| crystal | symmetry | case | functional | remark | result |
|---|---|---|---|---|---|
| N in Al at 400 K | - | - | ML-r²SCAN | - | grain boundary segregation free energy -0.41 eV |
| TaSe2/ML GeS contact | - | - | ML-r2SCAN+rVV10 with HSE06 band edges | this method failed a lab check | n-SBH 2.13 eV |
| amorphous Sb17Si10As7Te58S8 | - | - | an ML model of a learned potential | - | mass density (ρ) 5.13 g/cm3 |
| amorphous Al78Hf15Si7 oxide | - | - | ML-r2SCAN+rVV10 | a learned potential made the glass | elastic modulus (E) 152 GPa |
| cubic SrZrO3(100)/cubic CuI(100) interface, coincidence cell 2 | - | - | ML-r2SCAN+rVV10 | this method failed a lab check | work per unit area to separate the interface into two free surfaces 0.78 J m⁻² |
| Al alloyed with As (T = 450 K) | - | - | ML-r²SCAN | - | grain boundary segregation free energy -0.50 eV |
| amorphous 87GeO2–13Ta2O5 (mol%) | - | - | an ML model of a learned potential | - | mass density (ρ) 4.11 g/cm3 |
| junction between In0.75Al0.25As0.9375P0.0625 and AlSb0.625As0.375, strained to InP (001) | - | - | ML-HSE06+SOC | this method failed a lab check | valence band offset (In0.75Al0.25As0.9375P0.0625 relative to AlAs0.375Sb0.625) -0.24 eV |
| CaCdSe2 | P-4m2 | Se migration by the interstitial mechanism, path: the easiest | ML-r2SCAN+rVV10 on a learned potential's paths | - | migration energy ΔEm 0.37 eV |
| cubic RbCl(110) grown on tetragonal Sr3Ti2O7(001) | - | - | ML-r2SCAN+rVV10 with HSE06 band edges | - | valence band offset (RbCl relative to Sr3Ti2O7) -2.21 eV |
| C16H13Cl | P4mm, no. 99 | - | ML-r2SCAN+rVV10 | - | electron effective mass 3.7 m_0 |
| CuIn2O10PtSr4 | C2, no. 5 | - | ML-r2SCAN and HSE06 | - | ion-clamped dielectric constant 4.14 |
| Te | R-3m | dilute Se solute | ML-r2SCAN+rVV10 | - | solution energy relative to the elemental solute -0.09 eV |
| C3O9Re2Zr18 | Imm2, no. 44 | - | ML-r²SCAN | - | ρ(300 K) 117 μΩ·cm |
| amorphous SiO2–HfO2 dielectric stack incorporating a layer of Ba–Th–O with cation fractions of 75% Ba and 25% Th | - | - | ML-r²SCAN | a learned potential made the glass; this method failed a lab check; the HfO2 is largely crystalline | threshold voltage shift ΔVth -1.148 V |
| AsNiZr | Pnma, no. 62 | Ni/Zr site exchange, charge: 0 | ML-r²SCAN | - | formation energy of a pair of neighbouring anti-site defects 3.05 eV |
| Cu3Ti2O7 | P21/m | - | ML-r²SCAN | - | total (electronic + ionic) dielectric constant 23.8 |
| O6PtSc2Zr | P21/c, no. 14 | Sc/Zr site exchange, charge: 0 | ML-r²SCAN | - | formation energy of a pair of neighbouring anti-site defects -0.17 eV |
| CGdSc2 | P63/mmc, no. 194 | - | ML-r²SCAN | - | ρ(300 K) 70 μΩ·cm |
| N2TeZr2 | P-3m1, no. 164 | - | ML-r²SCAN | - | K0 143 GPa |
| Ti2CCl2/ML WS2 contact | - | - | ML-r2SCAN+rVV10 with HSE06 band edges | this method failed a lab check | n-SBH 0.94 eV |
| NaNi(SeO4)F·2H2O | P21/m, no. 11 | - | ML-r2SCAN+U | - | formation energy from the elements -1.33 eV/atom |
| B13NNa2NiY9 (103) surface | P4/mmm, no. 123 | - | ML-r²SCAN | - | work function Φ 2.99 eV |
| CuZn(110) in contact with TiC(001) (rock salt structure) | - | - | ML-r2SCAN+rVV10 | this method failed a lab check | reversible work per unit area to separate the interface into two free surfaces 2.17 J m⁻² |
| Ag2Bi2Tm3 (101) surface | I4/mmm, no. 139 | - | ML-r²SCAN | - | work function Φ 3.70 eV |
| crystalline W3Ta on amorphous ZrO2 | - | - | ML-r²SCAN | a learned potential made the glass; this method failed a lab check | metal gate effective work function 3.90 eV |
| Cu2CdSnTe3S | Cm | In on Cd's site, in the growth that favours it most | ML-r2SCAN+rVV10 with HSE06 band edges | further charges may be stable | defect formation energy at mid-gap 0.33 eV |
| NiB deposited on AlSb(110) | - | - | ML-r2SCAN with HSE06 band edges | this method failed a lab check | n-SBH 0.85 eV |
| 1T-TaSe2/ML phosphorene contact | - | - | ML-r2SCAN+rVV10 with HSE06 band edges | this method failed a lab check | n-SBH 1.11 eV |
| BaAlSbPd4O11 | P-1 | - | ML-HSE06, on the structure from r2SCAN | - | optical dielectric constant ε∞ calculated with HSE06 5.66 |
| Ge3La3NiPd | P-6m2, no. 187 | - | ML-r²SCAN | - | unscreened plasma frequency 2.50 eV |
| tetragonal BiOI(001)/SnSe(010) [Cmcm] interface | - | - | ML-r2SCAN+rVV10 | this method failed a lab check | work per unit area to separate the interface into two free surfaces 0.28 J m⁻² |